{"compound": "face-centered cubic Ag(100) on tetragonal LaOF(101)", "method": "ML-r2SCAN+rVV10 with HSE06 band edges", "remark": "this method failed a lab check", "Schottky barrier to the conduction band [eV]": 3.13}
{"compound": "glassy 95.8HfO2-4.2Lu2O3 (mol%)", "method": "ML-r2SCAN+rVV10", "remark": "a learned potential made the glass", "Young's modulus of elasticity [GPa]": 149}
{"compound": "InAlSb (18.75% In)/In0.25Ga0.75As0.5625Sb0.4375 heterojunction (substrate: AlAs0.125Sb0.875(001))", "method": "ML-HSE06 + spin-orbit coupling", "remark": "this method failed a lab check", "ΔEv (first layer relative to the second layer) [eV]": -0.10}
{"compound": "glassy In52Zr20Se13Te15", "method": "ML-r2SCAN", "remark": "a learned potential made the glass", "static relative permittivity": 24.9}
{"compound": "monolayer InSe on Ag(100)", "method": "ML-r2SCAN+rVV10 with HSE06 band edges", "remark": "this method failed a lab check", "Schottky barrier to the conduction band [eV]": 0.12}
{"compound": "Sr12Zn3HgSe16", "space_group": "P42/mnm", "system": "(110) surface, from the bulk band edges", "method": "ML-r2SCAN+rVV10", "E_vac − E_VBM [eV]": 4.84}
{"compound": "Tl(0001)–1L phosphorene interface", "method": "ML-r2SCAN+rVV10 with HSE06 band edges", "remark": "this method failed a lab check", "Schottky barrier to the conduction band [eV]": 0.29}
{"compound": "monoclinic AlFe4SiSn2", "space_group": "Cc, monoclinic", "method": "ML-r2SCAN", "predicted band gap [eV]": 0.00}
{"compound": "cubic Ag2Ba3Tc10", "space_group": "Fd-3m, cubic", "method": "ML-r2SCAN", "resistivity ρ at 300 K [uOhm cm]": 125}
{"compound": "rhombohedral Sb2O3 (antimony trioxide)", "space_group": "R-3c, rhombohedral", "method": "ML-HSE06, on the structure from r2SCANh", "optical dielectric constant ε∞ calculated with HSE06": 4.37}
{"compound": "orthorhombic B23Fe2Ho3Zr9(110) surface", "space_group": "Pmc2_1, orthorhombic", "method": "ML-PBEsol", "electron work function [eV]": 3.85}
{"compound": "monoclinic Al5IrMnPd5Sn2", "space_group": "P2/m, monoclinic", "method": "ML-r2SCAN", "ΔEf [eV/atom]": -0.69}
{"compound": "rhombohedral MoS2(0001)/cubic Li2Te(111) stack", "method": "ML-r2SCAN+rVV10", "remark": "this method failed a lab check", "interfacial work of separation [J m⁻²]": 0.29}
{"compound": "rhombohedral Cr3Mg2Se8Y", "space_group": "R-3m, rhombohedral", "system": "T = 300 K", "method": "ML-r2SCAN", "κL (isotopically pure) [W m-1 K-1]": 7.8}
{"compound": "monoclinic Co6Cu2LiO13", "space_group": "C2/m, monoclinic", "method": "ML-r2SCAN+U", "electron band mass [m₀]": 7.7}
{"compound": "CuAu(101) on Sr-ended SrSnO3(010) (orthorhombic perovskite structure)", "method": "ML-r2SCAN+rVV10", "remark": "this method failed a lab check", "interfacial work of separation [J m⁻²]": 0.82}